# Properties predicted by machine learning (not simulated directly)

| crystal | symmetry | case | theory | migration barrier [eV] |
|---|---|---|---|---|
| monoclinic Mg₂HgTe₃ | Cc, #9 | vacancy-mediated Mg self-diffusion, ion charge: 2, path: the easiest | ML-r2SCAN+rVV10 on a learned potential's paths | 0.76 |
| Sr2ZrO4 | Cmce | Sr migration by the vacancy mechanism, charge: 2, path: the easiest | ML-HSE06 on a learned potential's paths | 1.21 |
| orthorhombic Mg₂CdTeS₂ | Cmc2₁, #36 | S diffusing interstitially, path: the easiest | ML-HSE06 on a learned potential's paths | 0.60 |
| Na2CoSnS4 | I-42m | Na migration by the vacancy mechanism, charge: 1, path: the easiest | ML-HSE06 on a learned potential's paths | 0.40 |
| hexagonal Ir₃N | P6₃22, #182 | vacancy-mediated N self-diffusion, path: the easiest | ML-r2SCAN on a learned potential's paths | 2.18 |
| trigonal TbGd₇Te₁₂ | P3₂21, #154 | vacancy-mediated Gd self-diffusion, ion charge: 3, path: the easiest | ML-HSE06 on a learned potential's paths | 1.51 |
| BeCu2SnS4 | Pnma | Cu migration by the vacancy mechanism, charge: 1, path: the easiest | ML-HSE06 on a learned potential's paths | 0.78 |
| orthorhombic Cd₃WN₄ | Pmn2₁, #31 | Cd diffusing interstitially, ion charge: 2, path: the easiest | ML-HSE06 on a learned potential's paths | 0.23 |